Estimates, from a fitted model

For each compound: ML-estimated formation enthalpy [eV/atom]; ML-estimated bulk modulus [GPa]; ML-estimated indentation hardness [GPa]
Ga2Se -0.40 45 1.69
Ba2Ag6Pt3I16 -0.65 18 0.90
K3In2BiTe6 -0.71 20 0.98
K4Ta2GeF18 -3.2 23 1.54
RbS3 -0.63 13 0.88
H3RbZn -0.24 15 1.38
Co2.79Fe0.06O4 -1.3 210 13.1
LuInO3 -2.9 170 9.4